TiP/Si(110), with interfacial Pd / ML-r2SCAN with HSE06 band edges (remark: this method failed a lab check) / electron barrier height: 0.52 eV
ReSi/ZnS(110) / ML-r2SCAN with HSE06 band edges (remark: this method failed a lab check) / electron barrier height: 1.54 eV
RhTe2/4H-SiC(000-1) / ML-r2SCAN with HSE06 band edges (remark: this method failed a lab check) / electron barrier height: 1.57 eV
Pd2B on Ge(110) / ML-r2SCAN with HSE06 band edges (remark: this method failed a lab check) / electron barrier height: 0.58 eV
Ta2AlC/Ga2AsP(001) / ML-r2SCAN with HSE06 band edges (remark: this method failed a lab check) / electron barrier height: 0.81 eV
Ti3Cu4/CdZnTe2(001) / ML-r2SCAN with HSE06 band edges (remark: this method failed a lab check) / electron barrier height: 0.58 eV
V2Ga5/H-terminated diamond(111) / ML-r2SCAN with HSE06 band edges (remark: this method failed a lab check) / electron barrier height: 4.82 eV
NiSi/F-terminated diamond(001) / ML-r2SCAN with HSE06 band edges (remark: this method failed a lab check) / electron barrier height: 1.58 eV
ZrRu2/SiGe(110) / ML-r2SCAN with HSE06 band edges (remark: this method failed a lab check) / electron barrier height: 0.58 eV
LaRu2/InP(001) / ML-r2SCAN with HSE06 band edges (remark: this method failed a lab check) / electron barrier height: 0.03 eV
Mo5Si3 on AlN(0001) / ML-r2SCAN with HSE06 band edges (remark: this method failed a lab check) / electron barrier height: 2.44 eV
YAu/AlSb(001) / ML-r2SCAN with HSE06 band edges (remark: this method failed a lab check) / electron barrier height: 0.61 eV
RhO2/Si(001), with interfacial Sb / ML-r2SCAN with HSE06 band edges (remark: this method failed a lab check) / electron barrier height: 0.54 eV
VNi2/AlN(0001) / ML-r2SCAN with HSE06 band edges (remark: this method failed a lab check) / electron barrier height: 2.93 eV
NbS/Si(110), with interfacial Ca / ML-r2SCAN with HSE06 band edges (remark: this method failed a lab check) / electron barrier height: 0.26 eV
Ti2N/AlGaSb2(001) / ML-r2SCAN with HSE06 band edges (remark: this method failed a lab check) / electron barrier height: 0.53 eV